Estimates, from a fitted model

For each compound: ML-estimated elastic constant C11 [GPa]; ML-estimated formation enthalpy per atom [eV/atom]
F₂: 6.3, -0.22
Al₀.₆₇Y₀.₃₃N [P6₃mc, no. 186]: 270, -1.67
SrMn₆Al₂Ge₅: 160, -0.30
Cs₃NaCe₆IBr₂₁: 34, -2.21
ScPbPd: 160, -0.74
RbF₀.₄I₀.₆: 31, -2.14
NaH4I9O25: 55, -0.50
CaMg0.4Nb0.6O3: 260, -3.24
Nb₀.₁Cr₀.₉Pd₂: 240, -0.15
Gd₂Sn₄Ge₂Rh: 130, -0.66
Ca₂SeBr₆: 33, -1.54
CeSb₁₂Rh₄ [Im3̄, no. 204]: 170, -0.47
Fe0.05Pd0.95 [Fm-3m]: 230, -0.03
Ti(WS₄)₂: 62, -0.68
Mg0.98Pb0.02 [P63/mmc]: 61, -0.02
ZrCdMn: 150, -0.19
Li₂TbCo₂B₂C₁₃: 200, -0.02
Mn₅C₃: 330, -0.11
TiVMo: 250, -0.11
DyNi1.64Co0.36B2N: 320, -0.79
MnBrF: 73, -2.07
VSiW: 410, -0.43
Tl0.5Ag1.5O: 71, -0.32
LaCd₁₂Ru₄: 140, -0.04
SCl₆: 11, -0.29
O0.3Mo0.7Te2: 75, -0.32
ZrN₁.₉₂P₀.₀₈ [P6/mmm, no. 191]: 440, -1.35
V0.9Cr0.1: 260, -0.03
As0.85Sb0.15 [R-3m]: 130, -0.01
Nb(MoO4)2: 130, -2.21